{"formula": "P2WSi2", "sg": "P4/mbm, No. 127", "xc": "ML-r²SCAN", "plasma frequency [eV]": 3.34}
{"formula": "largely disordered BeHf electrode on amorphous HfSiO4", "xc": "ML-r²SCAN", "remark": "a learned potential made the glass; this method failed a lab check", "effective work function [eV]": 3.83}
{"formula": "Ta5Si3 contact to N-terminated diamond(100)", "xc": "ML-r2SCAN with HSE06 band edges", "remark": "this method failed a lab check", "electron barrier [eV]": 3.38}
{"formula": "Ag2CdSnTe2Se2", "sg": "C2, No. 5", "case": "(100) face", "xc": "ML-r²SCAN", "adsorption energy of C by r2SCAN [eV]": 4.80}
{"formula": "Be4Fe4Co2Si5", "sg": "P1, No. 1", "xc": "ML-r²SCAN", "predicted band gap [eV]": 0.10}
{"formula": "CuHf15O32", "sg": "P1, No. 1", "xc": "ML-r²SCAN", "shear modulus [GPa]": 94}
{"formula": "Mg4ZnS5", "sg": "I-4", "case": "(210) surface", "xc": "ML-r2SCAN+rVV10", "ionization potential [eV]": 6.60}
{"formula": "amorphous SiO2/HfO2 with a mixed-oxide dipole layer (75% Yb, 25% Ac)", "xc": "ML-r²SCAN", "remark": "a learned potential made the glass; this method failed a lab check; the HfO2 is largely crystalline", "threshold shift [V]": -0.378}
{"formula": "Yb3C4", "sg": "P4/mnc", "case": "neutral C vacancy, C-rich", "xc": "ML-r²SCAN", "defect formation energy [eV]": 1.09}
{"formula": "Ti3NbBC3", "sg": "F-43m, No. 216", "xc": "ML-GGA-PBEsol", "resistivity at 300 K [μΩ cm]": 20.9}
{"formula": "Sn(PO4)(OH)", "sg": "P-1", "xc": "ML-r2SCAN and HSE06", "static permittivity": 6.7}
{"formula": "Pb2HgO2Br2", "sg": "C2/m, No. 12", "xc": "ML-r2SCAN+rVV10", "shear modulus [GPa]": 15.5}
{"formula": "MgW2O5", "sg": "Pbcn", "case": "Li on Mg's site", "xc": "ML-HSE", "remark": "further charges may be stable", "transition level above valence band (0/-1) [eV]": 0.42}
{"formula": "CaMoO4(001) [I4_1/a] on top of MgSe2(110) [Pa-3], fit 2", "xc": "ML-r2SCAN+rVV10", "remark": "this method failed a lab check", "work of separation [J/m²]": 0.62}
{"formula": "As(0001)/single-layer ZrS2", "xc": "ML-r2SCAN+rVV10 with HSE06 band edges", "remark": "this method failed a lab check", "electron barrier [eV]": 0.26}
{"formula": "gamma-MnP4", "case": "H at an interstitial site (H_i)", "xc": "ML-r2SCAN with HSE06 band edges", "remark": "further charges may be stable", "transition level above valence band (+1/0) [eV]": 1.02}
{"formula": "MgSc2O4", "sg": "Fd-3m, No. 227", "xc": "ML-r²SCAN", "hole mass [m_e]": 2.26}
{"formula": "TlCdCrCl6", "sg": "C2/c, No. 15", "xc": "ML-r2SCAN+U+rVV10", "energy of formation [eV per atom]": -1.32}
{"formula": "Ag4Cd3Al", "sg": "P4/mmm, No. 123", "xc": "ML-r²SCAN", "bulk modulus [GPa]": 91}
{"formula": "amorphous Si42Al41Au17 oxynitride with 12% N", "xc": "ML-r²SCAN", "remark": "a learned potential made the glass", "static dielectric constant": 7.40}
{"formula": "interface of AlGaAs (Al fraction 0.875) with InAlAs (In fraction 0.6875), pseudomorphic on InAs(001)", "xc": "ML-HSE06 + spin-orbit coupling", "remark": "this method failed a lab check", "hole barrier from the first layer into the second [eV]": -0.04}
{"formula": "non-crystalline Si26Sc5.55Y2.43Ti0.69O65.34", "xc": "ML-r²SCAN", "remark": "a learned potential made the glass", "formation energy [eV/atom]": -3.08}
{"formula": "LiSi2O4(OK)·K2O", "sg": "Fdd2, No. 43", "xc": "ML-HSE", "electronic permittivity": 2.37}
{"formula": "CaPtF6(01-12) [R-3] with a Mo3B2(100) [P4/mbm] overlayer", "xc": "ML-r2SCAN+rVV10 with HSE06 band edges", "remark": "this method failed a lab check", "electron barrier [eV]": 1.27}